Ti3Ir2AlB4 (P63/mmc), (10-10) surface; ML-DFT-r2SCAN; specific surface energy 2.5 J/m^2
KSb2O5(010) (Cmc21); ML-r²SCAN+U; specific surface energy 0.4 J/m^2
Rb2KBiF6 (Fm-3m), (100) surface; ML-DFT-r2SCAN; specific surface energy 0.2 J/m^2
RbTaWO6(011) (Pnma); ML-DFT-r2SCAN; specific surface energy 0.6 J/m^2